Formula; Symmetry; Theory; Estimated VBM–CBM gap [eV]
orthorhombic Zn3Fe3Tc2Mo2O19; Cmc2_1, no. 36; ML-r2SCAN+U; 0.59
tetragonal Ni3Co2Ir3; P4mm, no. 99; ML-r2SCAN; 0.00